Machine-learning estimates, not calculations

| compound | space group | system | theory | remark | result |
|---|---|---|---|---|---|
| 3C-silicon carbide | - | migration of the Cu_C–v_C pair, singly positive | ML-HSE06 | - | migration barrier 4.6 eV |
| α-Al2O3 | R-3c | Ga on O's site next to S on O's site | ML-predicted HSE06 | - | binding energy E_b ((Ga_O–S_O)^{3+} from Ga_O^{3+} + S_O^{0}, positive if bound) 1.28 eV |
| wurtzite AlN | P63mc | interstitial Be next to interstitial H | surrogate HSE06 | - | binding energy E_b ((Be_i–H_i)^{1-} from Be_i^{0} + H_i^{1-}, positive if bound) 0.34 eV |
| diamond cubic Si | Fd-3m | Ti on Si's site next to interstitial vanadium (V, which isn't a vacancy) | surrogate HSE06 | - | binding energy E_b ((Ti_Si–vanadium_i)^{1+} from Ti_Si^{0} + vanadium_i^{1+}, positive if bound) 0.46 eV |
| wurtzite GaN | P63mc | Mn on Ga's site next to interstitial O | ML-estimated HSE06 | - | binding energy E_b (neutral pair from neutral constituents, positive if bound) 0.94 eV |
| ordered zinc-blende In0.5Ga0.5As | - | diffusion of interstitial silver, doubly positive | surrogate r2SCAN | - | migration barrier 0.46 eV |
| hafnia (HfO2) | Pca21 | fluorine interstitial complexed with an arsenic substitutional on oxygen (F_i–As_O) | surrogate HSE06 | shallow levels aren't counted | trap level E_t − E_v (4+/5+) 0.65 eV |
| alpha-quartz SiO2 | P3221 | interstitial Cr next to interstitial K | ML-estimated HSE06 | - | binding energy E_b ((Cr_i–K_i)^{0} from Cr_i^{1-} + K_i^{1+}, positive if bound) 1.96 eV |
| baddeleyite (zirconium dioxide) | - | vanadium interstitial complexed with the chromium interstitial | ML-estimated HSE06 | - | binding energy E_b ((Cr_i–vanadium_i)^{3+} from Cr_i^{1+} + vanadium_i^{2+}, positive if bound) 0.05 eV |